Estimates, from a fitted model

The standard ML-estimated volume per atom V₀ of CuPBrN7O7 (#14) is 16.47 Å³. The standard ML-estimated Young modulus of NbC0.8004F0.0696 is 330 gigapascals.